Estimates for ideal, clean interfaces

formula, method, remark, result
Ir(100) [Fm-3m] on a KI(110) [Fm-3m] substrate, ML-predicted r²SCAN+rVV10, this method failed a lab check: work of separation, interface separation energy 0.78 J m-2
AuI(001) [P42/ncm] on a NaH(100) [Fm-3m] substrate, ML-predicted r²SCAN+rVV10, -, interface separation energy 0.18 J m-2
TiH2(112) [I4/mmm] on an YNiBi(100) [F-43m] substrate, ML-predicted r²SCAN+rVV10, this method failed a lab check: work of separation, interface separation energy 2.11 J m-2
Pt(111) [Fm-3m] on a MgPdF6(0001) [R-3] substrate, ML-predicted r²SCAN+rVV10, this method failed a lab check: work of separation, interface separation energy 1.8 J m-2
TaN(11-20) [P-62m] on a ThGe(100) [Fm-3m] substrate, ML-predicted r²SCAN+rVV10, -, interface separation energy 2.09 J m-2
MoB(001) [I41/amd] on a ScRh3(110) [Pm-3m] substrate, ML-predicted r²SCAN+rVV10, -, interface separation energy 4.76 J m-2
BaTiO3(11-20) [R3m] on a RbGeI3(100) [Pm-3m] substrate, ML-predicted r²SCAN+rVV10, -, interface separation energy 0.48 J m-2
NbSe3(001) [P21/m] on a Pb(110) [Fm-3m] substrate, ML-predicted r²SCAN+rVV10, -, interface separation energy 0.7 J m-2
BaPdS2(110) [Cmcm] on a MgB4(001) [Pnma] substrate, ML-predicted r²SCAN+rVV10, -, interface separation energy 0.93 J m-2
TiSi(110) [Pnma] on a Ta2C(10-10) [P-3m1] substrate, ML-predicted r²SCAN+rVV10, -, interface separation energy 4.6 J m-2
SrS(100) [Fm-3m] on a MgTa2O6(100) [P42/mnm] substrate, ML-predicted r²SCAN+rVV10, -, interface separation energy 0.54 J m-2
Fd-3m YNi2(111) on P63/mmc BaAgSb(0001), ML-predicted r²SCAN+rVV10, this method failed a lab check: work of separation, interface separation energy 1.62 J m-2
SrPd2(100) [Fd-3m] on a Cr3C2(001) [Pnma] substrate, ML-predicted r²SCAN+rVV10, -, interface separation energy 2.93 J m-2
Fm-3m Al(111) on P4/mmm K2PdCl4(001), ML-predicted r²SCAN+rVV10, this method failed a lab check: work of separation, interface separation energy 0.2 J m-2
HoMg(110) [Pm-3m] on a Ti3B4(001) [Immm] substrate, ML-predicted r²SCAN+rVV10, -, interface separation energy 2.43 J m-2
Ag2BaSnSe4(010) [I222] on a KInTe2(100) [I4/mcm] substrate, ML-predicted r²SCAN+rVV10, -, interface separation energy 0.69 J m-2
Nb(110) [Im-3m] on a NbRu(111) [P4/mmm] substrate, ML-predicted r²SCAN+rVV10, -, interface separation energy 4.68 J m-2
CdF2(111) [Fm-3m] on a PtF4(110) [Fdd2] substrate, ML-predicted r²SCAN+rVV10, -, interface separation energy 0.81 J m-2
CuAu(101) on MgF2(110) (rutile structure), ML-predicted r²SCAN+rVV10, this method failed a lab check: a work of adhesion's change between two substrates, work of interfacial separation per unit area 0.56 J m-2
LuNiSb(100) [F-43m] on a Ca4Al6O13(100) [I-43m] substrate, ML-predicted r²SCAN+rVV10, -, interface separation energy 1.46 J m-2
MgAg(111) [Pm-3m] on a CsICl2(01-12) [R-3m] substrate, ML-predicted r²SCAN+rVV10, this method failed a lab check: work of separation, interface separation energy 1.82 J m-2
Pm-3m ZrRu(110) on F-43m CdS(100), ML-predicted r²SCAN+rVV10, this method failed a lab check: work of separation, interface separation energy 2.48 J m-2
TmOI(001) [P4/nmm] on a SrCuAs(10-10) [P63/mmc] substrate, ML-predicted r²SCAN+rVV10, -, interface separation energy 0.48 J m-2
LaRu2(111) [Fd-3m] on a TiO2(101) [P42/mnm] substrate, ML-predicted r²SCAN+rVV10, this method failed a lab check: work of separation, interface separation energy 2.09 J m-2
NbN(10-11) [P-6m2] on a Zr3Te(110) [I-4] substrate, ML-predicted r²SCAN+rVV10, -, interface separation energy 4.12 J m-2
Ti3AlC2(0001) [P63/mmc] on a K2PtS2(011) [Immm] substrate, ML-predicted r²SCAN+rVV10, this method failed a lab check: work of separation, interface separation energy 1.58 J m-2
Al(100) [Fm-3m] on a Pt2Si(101) [I4/mmm] substrate, ML-predicted r²SCAN+rVV10, -, interface separation energy 2.93 J m-2
TiAl3(101) [I4/mmm] on a LaBi(100) [Fm-3m] substrate, ML-predicted r²SCAN+rVV10, -, interface separation energy 1.52 J m-2
Ru2B3(10-11) [P63/mmc] on an In4Te3(010) [Pnnm] substrate, ML-predicted r²SCAN+rVV10, this method failed a lab check: work of separation, interface separation energy 1.29 J m-2
HfB12(110) [Fm-3m] on a PrMg2(110) [Fd-3m] substrate, ML-predicted r²SCAN+rVV10, -, interface separation energy 3.6 J m-2
VN(100) [Fm-3m] on a Nb3Ge(110) [Pm-3n] substrate, ML-predicted r²SCAN+rVV10, -, interface separation energy 3.29 J m-2
Ho(10-11) [P63/mmc] on a TmIn3(111) [Pm-3m] substrate, ML-predicted r²SCAN+rVV10, -, interface separation energy 2.17 J m-2